Q: What does ML-DFT-HSE06 give for Sr<sub>3</sub>GeO<sub>5</sub> [No. 130]?
A: The estimated band gap E<sub>g</sub> is 4.58 eV.

Task: estimate the ML-DFT-HSE06 result for Y<sub>8</sub>HfSn<sub>5</sub>SO [No. 14].
Answer: estimated band gap E<sub>g</sub> 0.00 eV

Q: What does ML-DFT-HSE06 give for CsTiCl<sub>3</sub> [No. 1]?
A: The estimated band gap E<sub>g</sub> is 2.41 eV.

Task: estimate the ML-DFT-HSE06 result for Cu2Si5Au3S5N5 [P63mc].
Answer: estimated band gap E<sub>g</sub> 1.81 eV

Task: estimate the ML-DFT-HSE06 result for ScAgSe2 [P3m1].
Answer: estimated band gap E<sub>g</sub> 2.02 eV

Q: What does ML-DFT-HSE06 give for YMn3Ga2Au12 [C2/m]?
A: The estimated band gap E<sub>g</sub> is 0.00 eV.

Q: What does ML-DFT-HSE06 give for Fe<sub>3</sub>V<sub>4</sub>O<sub>12</sub> [No. 4]?
A: The estimated band gap E<sub>g</sub> is 1.63 eV.

Q: What does ML-DFT-HSE06 give for Ti5Ga5Ni12Pd8 [Pmc21]?
A: The estimated band gap E<sub>g</sub> is 0.00 eV.

Q: What does ML-DFT-HSE06 give for CsScP<sub>2</sub>S<sub>7</sub> [No. 5]?
A: The estimated band gap E<sub>g</sub> is 3.19 eV.

Task: estimate the ML-DFT-HSE06 result for Sr<sub>2</sub>Ti<sub>2</sub>Sn<sub>3</sub>F<sub>23</sub> [No. 10].
Answer: estimated band gap E<sub>g</sub> 2.36 eV

Q: What does ML-DFT-HSE06 give for SrAl2SiN20 [P-1]?
A: The estimated band gap E<sub>g</sub> is 4.45 eV.

Task: estimate the ML-DFT-HSE06 result for CsBa3P3Ir2O16 [P21].
Answer: estimated band gap E<sub>g</sub> 1.65 eV

Task: estimate the ML-DFT-HSE06 result for TmY2O3BrAt2 [P-3m1] (remark: 4f levels left out).
Answer: estimated band gap E<sub>g</sub> 2.81 eV

Task: estimate the ML-DFT-HSE06 result for Ba24Bi15SbO64 [R3m].
Answer: estimated band gap E<sub>g</sub> 2.78 eV

Q: What does ML-DFT-HSE06 give for BaSrCoO<sub>4</sub> [No. 11]?
A: The estimated band gap E<sub>g</sub> is 3.25 eV.

Task: estimate the ML-DFT-HSE06 result for Sr<sub>2</sub>VN<sub>3</sub> [No. 64].
Answer: estimated band gap E<sub>g</sub> 2.55 eV

Q: What does ML-DFT-HSE06 give for CsBeCrS<sub>3</sub> [No. 14]?
A: The estimated band gap E<sub>g</sub> is 2.46 eV.

Q: What does ML-DFT-HSE06 give for SrCuInTe3 [P21/m]?
A: The estimated band gap E<sub>g</sub> is 0.68 eV.

Q: What does ML-DFT-HSE06 give for Be3Cd4Te2Se6 [P4/ncc]?
A: The estimated band gap E<sub>g</sub> is 1.88 eV.

Task: estimate the ML-DFT-HSE06 result for Mg<sub>2</sub>RhGe [No. 38].
Answer: estimated band gap E<sub>g</sub> 0.00 eV

Q: What does ML-DFT-HSE06 give for Ca<sub>4</sub>N<sub>2</sub>S [No. 161]?
A: The estimated band gap E<sub>g</sub> is 2.55 eV.

Q: What does ML-DFT-HSE06 give for Cs<sub>4</sub>Na<sub>3</sub>AgCl<sub>8</sub> [No. 166]?
A: The estimated band gap E<sub>g</sub> is 4.91 eV.

Q: What does ML-DFT-HSE06 give for Al<sub>2</sub>Ag<sub>3</sub>P<sub>4</sub>H<sub>3</sub>O<sub>12</sub> [No. 166]?
A: The estimated band gap E<sub>g</sub> is 4.21 eV.

Task: estimate the ML-DFT-HSE06 result for Cs<sub>4</sub>ZrGa<sub>2</sub>Cu<sub>3</sub>I<sub>18</sub> [No. 82].
Answer: estimated band gap E<sub>g</sub> 0.93 eV

Task: estimate the ML-DFT-HSE06 result for La<sub>3</sub>Tl<sub>3</sub>F<sub>10</sub> [No. 62].
Answer: estimated band gap E<sub>g</sub> 2.41 eV

Q: What does ML-HSE06+D3 give for GeMnI4 [R-3m]?
A: The estimated band gap E<sub>g</sub> is 2.89 eV.

Task: estimate the ML-G0W0 with spin-orbit coupling result for HgMg3Zn2Te2Se4 [P-4m2].
Answer: estimated band gap E<sub>g</sub> 1.99 eV

Q: What does ML-DD-r2SCANH with spin-orbit coupling give for CsAuNpS<sub>3</sub> [No. 63]?
A: The estimated band gap E<sub>g</sub> is 1.99 eV.

Task: estimate the ML-DFT-HSE06 result for Cs<sub>2</sub>Na<sub>2</sub>Ca<sub>3</sub>TeCl<sub>14</sub> [No. 1].
Answer: estimated band gap E<sub>g</sub> 4.24 eV

Q: What does ML-DFT-HSE06 give for Cu<sub>2</sub>GeSe<sub>2</sub>S [No. 44]?
A: The estimated band gap E<sub>g</sub> is 0.45 eV.

Q: What does ML-DFT-HSE06 give for PbPdCeO6 [P-31c]?
A: The estimated band gap E<sub>g</sub> is 2.58 eV.

Q: What does ML-GW (G₀W₀@r2SCAN) give for YCuTe<sub>2</sub> [No. 156]?
A: The estimated band gap E<sub>g</sub> is 1.19 eV.